# Machine-learning estimates for known or invented materials (not first-principles results)

ML-r2SCAN+rVV10 predicts that a neutral vacant tellurium site (Va_Te) in InSr₃NaAs₂Te₂ (P2₁/c) (Te-rich regime) has a ΔE_f of 4.31 eV. ML-hybrid DFT (HSE06) predicts that magnesium replacing indium (Mg_In) in ordered In₀.₅Al₀.₅Sb₀.₅As₀.₅ (R3m) (remark: further charges may be stable) has a trap level E_t − E_v (-1/0) of 0.05 eV. ML-r2SCAN+rVV10 gives a CoAl (110) coating on Li₂O (111) (antifluorite type) (remark: this method failed a lab check) an interface separation energy of 0.55 J/m^2. ML-DFT (r2SCAN) gives Au₂RuCu₂TaO₁₂ (P4/mmm) a plasma energy ħω_p of 1.62 eV. ML-r2SCAN+rVV10 gives AlCd₂AgSe₄ (211) (I4̄2m) an E_surf of 0.58 J/m^2. ML-r2SCAN+rVV10 gives I4̄3d Cu₁₅Si₄ (110) grown on F4̄3m GaP (110) (remark: this method failed a lab check) a work of separation per unit area of 1.73 J/m^2. ML-r2SCAN+rVV10, quasi-harmonic to first order gives ScY (P6̄m2) an α_V/3 at 300 K (r2SCAN) of 9.3 ppm/K. ML-DFT (r2SCAN) predicts that AgCo₈Hf₃ (Cmm2) has a plasma energy ħω_p of 2.73 eV.